crystal	theory	intergranular segregation free energy [eV]
Al host with Zr solute at T = 750 K	ML-r2SCAN	-0.43
Al host with H solute at T = 900 K	ML-r2SCAN	-0.18
Ga in Co at 450 K	ML-r2SCAN	-0.20
Cu host with Fe solute at T = 650 K	ML-r2SCAN	-0.14
Ni host with Zn solute at T = 650 K	ML-r2SCAN	-0.17
Ag host with Hg solute at T = 500 K	ML-r2SCAN	-0.14
Mo host with Ru solute at T = 500 K	ML-r2SCAN	-0.98
Ir host with F solute at T = 600 K	ML-r2SCAN	-1.54
Ni host with Tc solute at T = 450 K	ML-r2SCAN	-0.23
Pt host with La solute at T = 400 K	ML-r2SCAN	-1.42
Ag host with Li solute at T = 600 K	ML-r2SCAN	-0.09
Mo host with Li solute at T = 750 K	ML-r2SCAN	-0.57
Mo host with H solute at T = 800 K	ML-r2SCAN	-0.81
Ba in Ag at 650 K	ML-r2SCAN	-1.34
Ni host with Ge solute at T = 400 K	ML-r2SCAN	-0.39
Tl in Ru at 900 K	ML-r2SCAN	-0.94
As in Cu at 650 K	ML-r2SCAN	-0.60
Y in Co at 500 K	ML-r2SCAN	-1.52
Ti host with Ir solute at T = 750 K	ML-r2SCAN	-0.53
Rh host with Be solute at T = 600 K	ML-r2SCAN	-0.59
Ru host with O solute at T = 800 K	ML-r2SCAN	-1.42
Cl solute in hcp Co at 900 K	ML-r2SCAN	-1.08
Rh host with Zn solute at T = 750 K	ML-r2SCAN	-0.24
Pd host with C solute at T = 400 K	ML-r2SCAN	-0.31